Rough figures, taken from calculations and perturbed at random

approximate HSE06 gives S on O's site next to interstitial Li in monoclinic HfO2 (P21/c) (remark: S_O–Li_i(+7) may not be converged; the host may rearrange around S_O–Li_i(+7); S_O(+8) may not be converged; a level of S_O–Li_i may be missing) an Eb (energy released on pairing) for Fermi level at the host's own trapped hole's level of -1.84 eV.